Estimates for ideal, clean interfaces

| crystal | functional | remark | work of separation [J/m²] |
|---|---|---|---|
| HfW₂(111)/V₂GaC(0001) | ML-estimated r2SCAN+rVV10 | - | 5.69 |
| I4/mmm TaNi2(001) on Pm-3n Nb3Sn(110) | ML-estimated r2SCAN+rVV10 | - | 4.61 |
| Ba₂SnO₄(001)/K₂Te(111) | ML-estimated r2SCAN+rVV10 | - | 0.3 |
| Y₅Ge₃(0001)/CaAgAs(101̄0) | ML-estimated r2SCAN+rVV10 | this method failed a lab check: work of separation | 2.24 |
| Ni₂B(101)/ZnSnAs₂(110) | ML-estimated r2SCAN+rVV10 | this method failed a lab check: work of separation | 2.49 |
| NdOBr(001)/Ca₄P₂O(001) | ML-estimated r2SCAN+rVV10 | - | 0.28 |
| LuMg(110)/Nb₅Ge₃(101) | ML-estimated r2SCAN+rVV10 | - | 3.05 |
| P-6m2 WN(10-10) on Pm-3n V3Sb(111) | ML-estimated r2SCAN+rVV10 | - | 3.27 |
| LaMg₃(100)/Sr(0001) | ML-estimated r2SCAN+rVV10 | - | 1.13 |
| Pm-3m MgAg(111) on P-4m2 Si3Ge(110) [diamond structure (100)] | ML-estimated r2SCAN+rVV10 | this method failed a lab check: work of separation | 1.99 |
| NbAs(001)/ScBO₃(101̄4) | ML-estimated r2SCAN+rVV10 | this method failed a lab check: work of separation | 1.52 |
| CoSi(111)/Tl₂O(0001) | ML-estimated r2SCAN+rVV10 | this method failed a lab check: work of separation | 1.5 |